| Formula | Space group | Case | Theory | Remark | Result |
|---|---|---|---|---|---|
| LaNiPt3Sc14Zr | P4/mmm | - | ML-r2SCAN | - | shear modulus 30.4 GPa |
| Ca3AlP3 | P63/m | - | ML-r²SCAN+rVV10 | - | mean linear thermal expansion at 300 K 11.5 ppm/K |
| cobalt oxide (CoO3) | C2/c | (10-1) facet, from the bulk band edges | ML-HSE06 | - | ionization energy 8.09 eV |
| a-HfO2–crystalline W3Zr interface | - | - | ML-r2SCAN | a learned potential made the glass; this method failed a lab check | effective work function 3.72 eV |